# Output of a DFT surrogate for real and hypothetical materials (not calculations)

compound	space group	case	functional	remark	(1-/0) CTL above the VBM [eV]
Ca3Zn3Te2O12	Ia-3d	F on Te's site	ML-r2SCAN with HSE06 band edges	further charges may be stable	2.09
AgGaSe2	I-42d	missing silver atom (VAg)	ML-hybrid DFT (HSE06)	further charges may be stable	0.03
Rb2Se2	P-62m	O on Se's site	ML-r2SCAN+rVV10 with HSE06 band edges	further charges may be stable	1.72
ordered ZnGe0.5Si0.5P2	I-4	phosphorus-site oxygen (OP)	ML-hybrid DFT (HSE06)	further charges may be stable	1.06
MgBeTe2	I-42d	magnesium-site iron (FeMg)	ML-r2SCAN+rVV10 with HSE06 band edges	further charges may be stable	2.21
SbAsS4	P-1	missing sulfur atom (VS)	ML-r2SCAN+rVV10 with HSE06 band edges	further charges may be stable	1.91
Al2GeSe	I-42d	Mg on Al's site	ML-r2SCAN with HSE06 band edges	further charges may be stable	0.74
LiCl·H2S	Cmcm	interstitial Cl	ML-r2SCAN with HSE06 band edges	further charges may be stable	2.12
ordered ZnS0.5Se0.5	I-42d	zinc-site germanium (GeZn)	ML-r2SCAN+rVV10 with HSE06 band edges	further charges may be stable	2.72
LiSrLaAs2	P63mc	arsenic-on-lanthanum antisite (AsLa)	ML-DD-RSH-CAM	further charges may be stable	1.15
Li3BS3	Pnma	boron-site silicon (SiB)	ML-DD-RSH-CAM	further charges may be stable	3.65
Zn4V2O9	P21	zinc-site lithium (Li_Zn)	ML-DD-RSH-CAM	further charges may be stable	1.70
TiTe7O16	Immm	tellurium-site antimony (SbTe)	ML-r2SCAN with HSE06 band edges	further charges may be stable	0.99
ordered Mg0.75Zn0.25O	Pm-3m	magnesium-site iron (FeMg)	ML-r2SCAN with HSE06 band edges	further charges may be stable	4.40
MoSeS	P63mc	selenium-site nitrogen (NSe)	ML-r2SCAN+rVV10 with HSE06 band edges	further charges may be stable	0.21